Machine-learning estimates, not calculations

Pnma Pd3B (010)/R-3 MgPdF6 (01-12)
functional: estimated r2SCAN+rVV10
remark: this method failed a lab check: work of separation
work of separation W_sep: 1.62 J/m2

P6/mmm LaCu2 (0001)/C2/c BiVO4 (010)
functional: estimated r2SCAN+rVV10
remark: this method failed a lab check: work of separation
work of separation W_sep: 2.4 J/m2

R-3m RbTmS2 (10-11)/R-3m KLuS2 (10-11)
functional: estimated r2SCAN+rVV10
work of separation W_sep: 1.16 J/m2

I4/mcm TiSb2(101) on Fd-3m SrPd2(100)
functional: estimated r2SCAN+rVV10
work of separation W_sep: 2.12 J/m2

Pnna SnWO4 (010)/F-43m AlAs (110)
functional: estimated r2SCAN+rVV10
work of separation W_sep: 0.44 J/m2

Fm-3m Cs2PbCl6 (110)/Cc Cu2SnS3 (010)
functional: estimated r2SCAN+rVV10
work of separation W_sep: 0.47 J/m2

HfN (110)/Cu (111) interface
functional: estimated r2SCAN+rVV10
remark: this method has passed no lab check, and failed one on pairs that react
work of separation W_sep: 3.13 J/m2

Fm-3m Al (111)/F-43m GaP (111)B
functional: estimated r2SCAN+rVV10
remark: this method failed a lab check: work of separation
work of separation W_sep: 1.5 J/m2

P42/mnm RuO2(101) on I41/amd YSi2(001)
functional: estimated r2SCAN+rVV10
work of separation W_sep: 3.54 J/m2

P63/mmc Ta2GaC (0001)/Fm-3m ZrB12 (100)
functional: estimated r2SCAN+rVV10
work of separation W_sep: 4.92 J/m2

LaAlO3 (10−14)/Cr (110) interface
functional: estimated r2SCAN+rVV10
remark: this method failed a lab check: a work of adhesion's change between two substrates
work of separation W_sep: 1.93 J/m2

I41/amd Mo2N (101)/P63/mmc CuS (0001)
functional: estimated r2SCAN+rVV10
work of separation W_sep: 3.62 J/m2

Fm-3m Co2MnSi(110) on Pm-3m TiRe(100)
functional: estimated r2SCAN+rVV10
work of separation W_sep: 4.8 J/m2

Im-3m V (110)/P4/nmm SrHCl (001)
functional: estimated r2SCAN+rVV10
remark: this method failed a lab check: work of separation
work of separation W_sep: 0.69 J/m2

LiGaO2 (010)/TiN (001) interface
functional: estimated r2SCAN+rVV10
remark: this method failed a lab check: a work of adhesion's change between two substrates
work of separation W_sep: 1.32 J/m2

Pm-3m TiRe (100)/Pm-3m CoAl (110)
functional: estimated r2SCAN+rVV10
work of separation W_sep: 4.7 J/m2

Fd-3m Si(100) on Pm-3m KTaO3(110)
functional: estimated r2SCAN+rVV10
work of separation W_sep: 1.71 J/m2

R-3m Sb (01-15)/P3221 CaIr2P2 (10-10)
functional: estimated r2SCAN+rVV10
remark: this method failed a lab check: work of separation
work of separation W_sep: 1.28 J/m2

Pm-3m TbMg(110) on Pm-3m Sc3InN(110)
functional: estimated r2SCAN+rVV10
work of separation W_sep: 1.64 J/m2

Si-terminated Mo3Si (110)/TiAl (101) interface
functional: estimated r2SCAN+rVV10
remark: this method has passed no lab check, and failed one on pairs that react
work of separation W_sep: 3.56 J/m2

Pm-3m PrCd(110) on Pm-3n Nb3Au(100)
functional: estimated r2SCAN+rVV10
work of separation W_sep: 2.76 J/m2

LiAlO2 (100)/Pb (111) interface
functional: estimated r2SCAN+rVV10
remark: this method failed a lab check: a work of adhesion's change between two substrates
work of separation W_sep: 0.35 J/m2

Fd-3m LaMg2(100) on P4/mmm MnAl(001)
functional: estimated r2SCAN+rVV10
work of separation W_sep: 2.63 J/m2

P4/mmm PdHg (110)/I4/mcm Ta2Ni (110)
functional: estimated r2SCAN+rVV10
work of separation W_sep: 3.57 J/m2